Surrogate-model predictions

ML-HSE06 gives W on Hf's site next to a vacancy of Zr in HfZrO4 (Pc) (an ordered alloy) (remark: shallow levels aren't counted) a (4−/5−) CTL above the VBM of 5.27 eV.

estimated HSE06 gives Sn on Al's site next to Ta on Al's site in zinc-blende AlAs (F-43m) a complex binding energy ((Sn_Al-Ta_Al)^{2+} formed from Sn_Al^{+} + Ta_Al^{+}, positive if bound) of -0.26 eV.

ML-predicted HSE06 gives the Co_i–N_i complex in cuprite cuprous oxide (remark: shallow levels aren't counted) a (+/0) CTL above the VBM of 1.01 eV.

ML-predicted HSE06 gives the Li_Ga–Fe_i complex in hexagonal gallium nitride a complex binding energy ((Li_Ga-Fe_i)^{+} formed from Li_Ga^{-} + Fe_i^{2+}, positive if bound) of 3.34 eV.

surrogate HSE06 gives the F_As–Cr_i complex in zinc-blende gallium arsenide (F-43m, no. 216) a complex binding energy ((F_As-Cr_i)^{2-} formed from F_As^{2-} + Cr_i^{0}, positive if bound) of 1.32 eV.

ML-estimated r2SCAN gives Pd_i diffusion in zinc-blende ZnTe (charge state +2) a migration barrier of 0.64 eV.

estimated HSE06 predicts that the V_Zr–Cr_i complex in zirconium silicate (ZrSiO4) (I41/amd, no. 141) (remark: shallow levels aren't counted) has a (2−/3−) CTL above the VBM of 4.37 eV.

ML-estimated HSE06 predicts that C on Al's site next to S on O's site in alpha-Al2O3 (R-3c) has a complex binding energy ((C_Al-S_O)^{+} formed from C_Al^{+} + S_O^{0}, positive if bound) of 2.11 eV.

surrogate HSE06 gives the Sn_Ge–Sr_Ge complex in zinc-blende Si0.5Ge0.5 (F-43m, no. 216) (chemically ordered alloy) a complex binding energy ((Sn_Ge-Sr_Ge)^{2-} formed from Sn_Ge^{0} + Sr_Ge^{2-}, positive if bound) of -0.01 eV.

surrogate HSE06 gives the B_Ga–In_i complex in IGZO (InGaZnO4) (P2/m, no. 10) (chemically ordered alloy) a complex binding energy ((B_Ga-In_i)^{+} formed from B_Ga^{0} + In_i^{+}, positive if bound) of 1.84 eV.

ML-estimated HSE06 predicts that Mo on Sn's site next to interstitial F in alpha-SnO (P4/nmm) has a complex binding energy ((Mo_Sn-F_i)^{+} formed from Mo_Sn^{2+} + F_i^{-}, positive if bound) of 0.64 eV.

estimated HSE06 gives Al on C's site next to P on C's site in 4H-SiC (P63mc) a complex binding energy (EF = Ev + Eg/2, positive if bound) of 0.33 eV.